Approximate values from a learned model for known or invented materials (not first-principles results)

[ML-r2SCAN+rVV10] F-43m SiC(110) on P42/mnm TiO2(100): interface dipole = -0.1 eV
[ML-r2SCAN+rVV10] rhombohedral Al2O3(01-12) covered by orthorhombic YCrO3(100): interface dipole = -0.7 eV
[ML-r2SCAN+rVV10] cubic IrP3(100) covered by cubic Mg3NF3(100): interface dipole = -2.1 eV
[ML-r2SCAN+rVV10] orthorhombic Sc2S3(001) covered by tetragonal NbP(103): interface dipole = 0.4 eV
[ML-r2SCAN+rVV10] Pnma InSbS3(001) on P63mc InN(10-10): interface dipole = 0.5 eV
[ML-r2SCAN+rVV10] cubic GeTe(110) covered by tetragonal MnGa(001): interface dipole = -0.5 eV
[ML-r2SCAN+rVV10] hexagonal YCuO2(11-20) covered by rhombohedral NiS(11-20): interface dipole = 1.7 eV
[ML-r2SCAN+rVV10] orthorhombic YInO3(001) covered by orthorhombic PtO2(010): interface dipole = 2.9 eV
[ML-r2SCAN+rVV10] Pm-3m CsBr(110) on F-43m ZnSe(110): interface dipole = -1.4 eV
[ML-r2SCAN+rVV10] cubic RbAu(110) covered by cubic Na(110): interface dipole = 0.5 eV
[ML-r2SCAN+rVV10] cubic BaSe(100) covered by cubic Si(110): interface dipole = 2.2 eV
[ML-r2SCAN+rVV10] tetragonal SnO(001) covered by orthorhombic HfGe2(001): interface dipole = 0.5 eV
[ML-r2SCAN+rVV10] CaHfO3(010) (Pnma) covered by cubic GaAs(110): interface dipole = 1.3 eV
[ML-r2SCAN+rVV10] tetragonal Sr2TiO4(001) covered by orthorhombic LaYO3(001): interface dipole = 1.1 eV
[ML-r2SCAN+rVV10] rhombohedral RbHoSe2(0001) covered by monoclinic TaAs2(20-1), fit 2: interface dipole = 3.4 eV
[ML-r2SCAN+rVV10] rhombohedral MgTiO3(01-12) covered by orthorhombic Gd3NbO7(111), fit 2: interface dipole = 0.1 eV
[ML-r2SCAN+rVV10] cubic YNiBi(110) covered by orthorhombic AlInN2(100) [wurtzite (11-20)]: interface dipole = 0.5 eV
[ML-r2SCAN+rVV10] cubic PbS(111) covered by cubic LaMg(100): interface dipole = -0.8 eV
[ML-r2SCAN+rVV10] R-3 YI3(0001) on R-3m NaLuS2(0001), fit 2: interface dipole = 0.6 eV
[ML-r2SCAN+rVV10] trigonal GeO2(10-11) covered by rhombohedral RbTbS2(10-14): interface dipole = -2.1 eV
[ML-r2SCAN+rVV10] monoclinic MgWO4(110) covered by cubic TaN(100): interface dipole = -1.5 eV
[ML-r2SCAN+rVV10] rhombohedral RbDyO2(0001) covered by cubic AlP(110): interface dipole = 2.7 eV
[ML-r2SCAN+rVV10] cubic MgO(100) covered by trigonal Hf2N2S(0001): interface dipole = 1.6 eV
[ML-r2SCAN+rVV10] cubic NaCl(110) covered by cubic BN(110), fit 2: interface dipole = 1.2 eV
[ML-r2SCAN+rVV10] orthorhombic BaTiO3(100) covered by hexagonal C(0001): interface dipole = -0.5 eV
[ML-r2SCAN+rVV10] cubic Mg2Si(110) covered by trigonal BaMg2Sb2(0001), fit 2: interface dipole = -0.5 eV
[ML-r2SCAN+rVV10] Pnma GdGaO3(110) on R-3c NdGaO3(10-14): interface dipole = -0.4 eV
[ML-r2SCAN+rVV10] tetragonal CsAgO(110) covered by rhombohedral MoB2(10-14): interface dipole = 2.8 eV
[ML-r2SCAN+rVV10] P21/m ZrS3(001) on Pca21 ZrO2(100), fit 4: interface dipole = -0.5 eV
[ML-r2SCAN+rVV10] Fm-3m Ir(111) on F-43m GaP(110): interface dipole = 1.0 eV
[ML-r2SCAN+rVV10] hexagonal AlN(10-10) covered by cubic Pd(110): interface dipole = 0.2 eV
[ML-r2SCAN+rVV10] Fm-3m CaF2(111) on R-3m TlSbTe2(0001): interface dipole = -0.1 eV